{"compound": "Ca6V5Zn9B4", "space_group": "C2/m", "method": "ML-DFT (r2SCAN)", "width of hyperbolic range [eV]": 0.000}
{"compound": "Pd3Au2Sn", "space_group": "Cmmm", "method": "ML-DFT (r2SCAN)", "width of hyperbolic range [eV]": 0.000}